Estimates, from a fitted model

Each compound, then its ML-estimated melting temperature [K]
Ga₂GeSe₆Sr 1126
Na₂ErAl₂H₁₁ 775
SbSe 886
K₅Rb₆NbIn₃F₂₅ 1003
Cs0.9K0.1Cl 879
Rb₈CeO₆ (space group R-3, No. 148) 1089
Al₃Rh₇ 1821
KCaPb₃Cl₁₅ 530
Sm₂₆Ru₈Al₉ 1105
Li₈S₆Pb 1148
Dy₂₆Ru₈W₉ 1384
Te₃Sb 734
AlO 1923
Ga2CoCl8 498
Zr₉W₄O₃ (space group P6₃/mmc, No. 194) 2116
Hf₅Se₈ 1970